ML estimates for real and hypothetical materials (not calculations).

At the ML-r2SCAN+rVV10 level, Ho6RhBi2 (P-62m, #189) shows a reflectance at the local minimum of the reflection spectrum of 37 %.
At the ML-r2SCAN+rVV10 level, Y6BiP4 (Cmcm, #63) shows a reflectance at the local minimum of the reflection spectrum of 32 %.
According to ML-r2SCAN, Ta9Mn3Nb10Ir2 (P4/mmm, #123) has a reflectance at the local minimum of the reflection spectrum of 54 %.
At the ML-r2SCAN level, Mg2AuGa (R3, #146) shows a reflectance at the local minimum of the reflection spectrum of 62 %.
According to ML-r2SCAN, YMg (P-42m) has a reflectance at the local minimum of the reflection spectrum of 50 %.
At the ML-r2SCAN level, Ti4Cu3Ir8Pd (P-3m1, #164) shows a reflectance at the local minimum of the reflection spectrum of 56 %.
According to ML-r2SCAN, La2AgSn (Fm-3m) has a reflectance at the local minimum of the reflection spectrum of 46 %.
At the ML-r2SCAN level, Mn3Ga15Co4Cu7Pt7 (P2_1/m, #11) shows a reflectance at the local minimum of the reflection spectrum of 49 %.
According to ML-r2SCAN+rVV10, RbBa2LiCdTe5 (R-3m, #166) has a reflectance at the local minimum of the reflection spectrum of 11 %.
According to ML-r2SCAN, V2RhPt (P4/mmm, #123) has a reflectance at the local minimum of the reflection spectrum of 60 %.
According to ML-r2SCAN, Zr3Ru3Bi2P (P-62m, #189) has a reflectance at the local minimum of the reflection spectrum of 50 %.
At the ML-r2SCAN level, Ti3InN (R-3c) shows a reflectance at the local minimum of the reflection spectrum of 46 %.
According to ML-r2SCAN, Sc3Ga5 (Fddd, #70) has a reflectance at the local minimum of the reflection spectrum of 49 %.
According to ML-r2SCAN, Y2Pd4GaAl3 (P-4m2, #115) has a reflectance at the local minimum of the reflection spectrum of 32 %.
According to ML-r2SCAN+rVV10, HfP2Se (Pm, #6) has a reflectance at the local minimum of the reflection spectrum of 37 %.
At the ML-r2SCAN level, Nb12RhNi3 (Pmmm, #47) shows a reflectance at the local minimum of the reflection spectrum of 63 %.
According to ML-r2SCAN+rVV10, Sn2PGe (R-3m, #166) has a reflectance at the local minimum of the reflection spectrum of 70 %.
According to ML-r2SCAN+U, NdEu2CoO5 (Immm, #71) has a reflectance at the local minimum of the reflection spectrum of 9 %.
According to ML-r2SCAN, Sc2AgCu (Fm-3m, #225) has a reflectance at the local minimum of the reflection spectrum of 28 %.
At the ML-r2SCAN level, Ta4AuGaN2 (P-6m2, #187) shows a reflectance at the local minimum of the reflection spectrum of 51 %.
At the ML-r2SCAN+rVV10 level, Sr2IrPd3Cu4 (P-4m2, #115) shows a reflectance at the local minimum of the reflection spectrum of 49 %.
According to ML-r2SCAN, ZrPdMgY (F-43m, #216) has a reflectance at the local minimum of the reflection spectrum of 38 %.
According to ML-r2SCAN, Ti2VAu (F-43m, #216) has a reflectance at the local minimum of the reflection spectrum of 50 %.
At the ML-r2SCAN level, La2ScRh4Si3 (P-4m2, #115) shows a reflectance at the local minimum of the reflection spectrum of 43 %.